The numbers that follow are not calculations or measurements: all are machine-learned estimates of what the specified method would give. Some random noise has been added.

What does surrogate HSE06 give for the association energy (energy released on pairing, with all species neutral) of the first-neighbour pair formed by one O atom in an interstitial position and the Al_Ge substitutional defect in Ge (Fd-3m)? 0.94 eV.
For one Al atom in place of a host Ge atom directly beside one W atom in place of a host Si atom in SiGe, ordered as zinc blende (the real alloy is random), the surrogate HSE06 association energy (energy released on pairing, with all species neutral) is -0.3 eV.
Density functional theory with surrogate HSE06 puts the stepwise interstitial binding energy for the complex formed when an interstitial O atom joins the dopant-decorated vacancy SV in Ge (Fd-3m) (remark: all defects neutral) at 2.1 eV.
For a complex of the Sn-on-Ge substitution and a single N interstitial at nearest-neighbour separation in SiGe, ordered as zinc blende (the real alloy is random), the surrogate HSE06 pair stabilization energy (energy saved by combining two neutral defects into a neutral complex) is 0.28 eV.
Note on the nearest-neighbour pair of the Br_Ge substitutional defect and Mo on the Ge sublattice in Ge: binding energy (separated minus paired, all defects neutral) with surrogate HSE06 is 1.6 eV.
For the pair binding strength (energy by which the neutral pair lies below its separate neutral constituents) for a single Pd interstitial immediately neighbouring Be at a site normally held by Ge in SiGe, ordered as zinc blende (the real alloy is random), the surrogate HSE06 value is 1.8 eV.
Next is the nearest-neighbour pair of substitutional Fe on the Si site and one Li atom in an interstitial position in silicon (remark: all defects neutral), where surrogate HSE06 puts the binding energy at about 1.5 eV.
Note on the 1NN complex of a single Be atom replacing Ge with interstitial Hf in SiGe: binding energy (neutral pair relative to its separate neutral parts, positive if bound) with surrogate HSE06 is about 2.2 eV.
In surrogate HSE06, the defect-pair binding energy (all species neutral, positive for attraction) associated with a complex of one Zn atom in an interstitial position and Nb substituting for Si at nearest-neighbour separation in Si is 3.5 eV.
At the surrogate HSE06 level, the defect-pair binding energy for the first-neighbour pair formed by the Na_Si substitutional defect and F at a site normally held by Si in silicon (remark: all defects neutral) is about 3.71 eV.
For the pairwise binding energy of the nearest-neighbour configuration of an interstitial Pt atom and a single Li interstitial in germanium (remark: all defects neutral), surrogate HSE06 yields 0.8 eV.
For a single Pd interstitial next to interstitial Ni in SiGe, ordered as zinc blende (the real alloy is random), the pair dissociation energy (energy needed to split the neutral pair into isolated neutral defects) expected from surrogate HSE06 is 0.9 eV.
Q: What is the surrogate HSE06 neutral-state binding energy for the As-on-Si substitution paired with one Ag atom in place of a host Si atom at nearest-neighbour distance in SiGe, ordered as zinc blende (the real alloy is random)? A: 0.75 eV.
